## 6H-SiC(0001) covered by HfCo2
ML-r2SCAN with HSE06 band edges results
remark: this method failed a lab check
electron barrier: 1.0 eV

## CdSe(0001) covered by Nb5Sb4
ML-r2SCAN with HSE06 band edges results
remark: this method failed a lab check
electron barrier: -0.2 eV

## diamond(001) covered by Er5Si3
ML-r2SCAN with HSE06 band edges results
remark: this method failed a lab check; 4f levels left out
electron barrier: 4.3 eV

## InAlAs2(001) covered by HfPt3
ML-r2SCAN with HSE06 band edges results
remark: this method failed a lab check
electron barrier: 0.6 eV

## Si(001) covered by ScNi2Ga, with Zn segregation
ML-r2SCAN with HSE06 band edges results
remark: this method failed a lab check
electron barrier: 0.3 eV

## Si(111) covered by Sc3CoC4, with O segregation
ML-r2SCAN with HSE06 band edges results
remark: this method failed a lab check
electron barrier: 0.4 eV

## ZnO(000-1) covered by Zr2Ni
ML-r2SCAN with HSE06 band edges results
remark: this method failed a lab check
electron barrier: -0.1 eV

## GaN(0001) covered by GdSi2
ML-r2SCAN with HSE06 band edges results
remark: this method failed a lab check; 4f levels left out
electron barrier: 0.5 eV

## c-BN(001) covered by Yb3Si5
ML-r2SCAN with HSE06 band edges results
remark: this method failed a lab check
electron barrier: 3.3 eV

## AlSb(001) covered by Zr2Si
ML-r2SCAN with HSE06 band edges results
remark: this method failed a lab check
electron barrier: 1.0 eV

## H-terminated diamond(110) covered by RhIn
ML-r2SCAN with HSE06 band edges results
remark: this method failed a lab check
electron barrier: 4.9 eV

## CdS(0001) covered by V3Pd
ML-r2SCAN with HSE06 band edges results
remark: this method failed a lab check
electron barrier: -0.2 eV

## TiCr2 on SiGe(001)
ML-r2SCAN with HSE06 band edges results
remark: this method failed a lab check
electron barrier: 0.6 eV

## TaPd2 on InP(001)
ML-r2SCAN with HSE06 band edges results
remark: this method failed a lab check
electron barrier: 0.4 eV

## Si(001) covered by AuIn2
ML-r2SCAN with HSE06 band edges results
remark: this method failed a lab check
electron barrier: 0.7 eV

## 4H-SiC(000-1) covered by NbPtSi
ML-r2SCAN with HSE06 band edges results
remark: this method failed a lab check
electron barrier: 1.1 eV

## Au3Cu on AlN(0001)
ML-r2SCAN with HSE06 band edges results
remark: this method failed a lab check
electron barrier: 2.4 eV

## AlGaN2(0001) covered by YC2
ML-r2SCAN with HSE06 band edges results
remark: this method failed a lab check
electron barrier: 0.9 eV

## Si(111) covered by VB, with S segregation
ML-r2SCAN with HSE06 band edges results
remark: this method failed a lab check
electron barrier: 0.5 eV

## InGaP2(001) covered by Zr2Ga
ML-r2SCAN with HSE06 band edges results
remark: this method failed a lab check
electron barrier: 0.7 eV

## AlGaSb2(110) covered by Ca2N
ML-r2SCAN with HSE06 band edges results
remark: this method failed a lab check
electron barrier: 0.4 eV

## 3C-SiC(001) covered by Ti3Cu4
ML-r2SCAN with HSE06 band edges results
remark: this method failed a lab check
electron barrier: 0.2 eV

## c-BN(110) covered by Mg
ML-r2SCAN with HSE06 band edges results
remark: this method failed a lab check
electron barrier: 2.5 eV

## La2Sb on GaN(10-10)
ML-r2SCAN with HSE06 band edges results
remark: this method failed a lab check
electron barrier: 0.8 eV

## Pd2As on Ga2AsSb(110)
ML-r2SCAN with HSE06 band edges results
remark: this method failed a lab check
electron barrier: 0.2 eV

## CdTe(001) covered by Sc3CoC4
ML-r2SCAN with HSE06 band edges results
remark: this method failed a lab check
electron barrier: 0.2 eV

## Si(111) covered by Ta2C
ML-r2SCAN with HSE06 band edges results
remark: this method failed a lab check
electron barrier: 0.4 eV

## Ge(110) covered by NbGa3
ML-r2SCAN with HSE06 band edges results
remark: this method failed a lab check
electron barrier: 0.5 eV

## α-Ga2O3(0001) covered by Nb
ML-r2SCAN with HSE06 band edges results
remark: this method failed a lab check
electron barrier: 0.3 eV

## BeTe(110) covered by MgIn
ML-r2SCAN with HSE06 band edges results
remark: this method failed a lab check
electron barrier: 1.5 eV

## Si(001) covered by WB2, with Ge segregation
ML-r2SCAN with HSE06 band edges results
remark: this method failed a lab check
electron barrier: 0.5 eV

## Si(001) covered by MoPt2Si3, with H segregation
ML-r2SCAN with HSE06 band edges results
remark: this method failed a lab check
electron barrier: 0.7 eV